Surrogate-model predictions

{"compound": "Li(100) on top of BaSiF6(10-10)", "method": "surrogate r2SCAN+rVV10", "remark": "this method failed a lab check: work of separation", "work of separation [J m-2]": 0.62}
{"compound": "Fm-3m Au(111) on P63/mcm Sc5Si3(10-10)", "method": "surrogate r2SCAN+rVV10", "work of separation [J m-2]": 3.54}